Crystal	Space group	Case	Functional	Remark	Result
Hf	P63/mmc, hexagonal	tin dissolved at low concentration	ML-r²SCAN	-	heat of solution from its element -0.83 eV
Ba9Pb3S2	P-3m1	(01-12) surface	ML-r²SCAN	-	surface energy 0.42 J/m²
amorphous Si49Al19La18Y14 oxide	-	-	ML-HSE06	a learned potential made the glass	estimated gap with tail states 5.74 eV
amorphous Bi19P5Rh76	-	-	ML-r²SCAN	a learned potential made the glass	density 10.22 g/cm³
Mg2Ag3Au3	Immm	-	ML-r²SCAN	-	plasma frequency 7.23 eV
C15H13Br3N2O3	P-1	-	ML-r2SCAN+rVV10	-	hole mass 8.1 m_e
Sm2AsH5Cl2O7	P-3m1, trigonal	-	ML-r²SCAN	-	shear modulus 17.8 GPa
film of Cu(001) on Mg2SiO4(100) (olivine structure)	-	-	ML-r2SCAN+rVV10	this method failed a lab check	work of separation 0.97 J/m²
Pd14PTe13 (0001)	R3, rhombohedral	-	an ML model of the study of adsorption in HSE06 (starting from r2SCAN's structures)	-	adsorption energy of H by HSE06 -0.23 eV
PdGeO3	C2/m, monoclinic	temp. 300 K	ML-r2SCAN+rVV10	-	isotopically pure lattice thermal conductivity 31.2 W/(m K)
Cu5Au5Al2	C2/m, monoclinic	-	ML-r²SCAN	-	energy of formation -0.17 eV per atom
Mg2Sc7Ru5	R3	(3-1-21) surface	ML-r2SCAN+rVV10	-	surface energy 1.71 J/m²
amorphous Nb2O5-ZrO2-TiO2 (37.8 mol% TiO2 and 22 mol% Nb2O5, balance ZrO2)	-	-	ML-r2SCAN+rVV10	a learned potential made the glass	formation energy -3.25 eV/atom
amorphous Ge33Se42Si25	-	-	ML-r2SCAN+rVV10	a learned potential made the glass	density 4.08 g/cm³
LiCoO2(0001) deposited on Ag2SO4(011)	-	-	ML-r2SCAN+rVV10 with HSE06 band edges	-	valence offset (film less substrate) 0.24 eV
SrTeS3 (011)	Pnma, orthorhombic	from the bulk band edges	ML-r2SCAN+rVV10	-	ionization potential 5.31 eV